Fe$_2$P$_4$Ru -> ML-estimated hardness H: 9 gigapascals